Estimates, from a fitted model

We take the ML-estimated elastic constant C11 of MnSi3 to be 348 gigapascals.

Inset: Sb₀.₉₄Te₀.₀₆; ML-estimated C_11 = 90 GPa.